# Neural-network predictions

Q: What does ML-r2SCAN+rVV10 give for strontium indate (SrIn$_2$O$_4$) (space group I422, no. 97)?
A: The energy separation between the two lowest conduction bands is 3.33 eV.

Q: What does ML-r²SCAN give for La8HfCdRu2 (space group F-43m)?
A: The spectral reflectance R(λ) at 650 nm is 62.5 %.

Task: estimate the ML-r²SCAN result for BaPtBi (space group P6$_3$/mmc, no. 194).
Answer: average sound velocity 1.57 km/s

Task: estimate the ML-r²SCAN result for Ca$_2$Rh$_5$InMg$_2$ (space group P4/mbm, no. 127).
Answer: ρ 7.17 g/cm³

Q: What does ML-r²SCAN give for AcGdZn$_4$Cr$_{16}$Si$_2$S$_{32}$ (space group P$\bar{1}$, no. 2)?
A: The magnetic energy difference ΔE = E$_{other}$ − E$_{FM}$ (lowest-energy other order) is -6 meV per magnetic atom.

Task: estimate the ML-r²SCAN result for Na$_2$Gd(CO$_3$)(PO$_4$) (space group P2$_1$/m, no. 11).
Answer: ΔE(VB1–VB2) 0.002 eV

Q: What does ML-r2SCAN shifted to the HSE06 gap with spin–orbit coupling give for LiBiTeS (space group R3m, no. 160)?
A: The ordinary refractive index at 589 nm is 4.81.

Q: What does ML-r2SCAN+U give for Sr6AlCr(BO3)6 (space group R-3)?
A: The density of states effective mass of holes is 13.3 mₑ.

Task: estimate the ML-HSE06 with spin–orbit coupling result for the interface of Al$_x$Ga$_{1-x}$N (x = 0.625) with ZnO, strained to Al$_{0.5}$Ga$_{0.5}$N (0001).
Answer: estimated E$_g$(second layer) 2.54 eV

Q: What does ML-r²SCAN give for Ba9Sr3Ca4Si8 (space group P1) (at 300 K)?
A: The median group speed of heat-conducting phonon modes is 1.81 km/s.

Task: estimate the ML-r²SCAN result for the (001) facet of SrGe$_3$ (space group Cmcm, no. 63).
Answer: tensile surface stress τ averaged over in-plane directions 0.59 N/m

Q: What does ML-r²SCAN give for ordered CdSn$_{0.5}$Si$_{0.5}$P$_2$ (space group I$\bar{4}$, no. 82) (temperature: 300 K)?
A: The median group speed of heat-conducting phonon modes is 2.55 km/s.